Q: What does ML-r2SCAN+rVV10 give for Er2BrClO2 in P312?
A: The highest longitudinal phonon frequency at gamma is 590 cm-1.

Q: What does ML-DFT-r2SCAN give for ZrCo4P2 in P42/mnm, No. 136?
A: The interband ε2 (2 eV) is 23.2.

Q: What does ML-r2SCAN+rVV10 give for K2SbTe in P4/mmm, No. 123?
A: The predicted band gap with spin-orbit coupling is 0.15 eV.

Q: What does ML-DFT-r2SCAN give for GdNi2B2C in I4/mmm?
A: The interband ε2 (5 eV) is 5.96.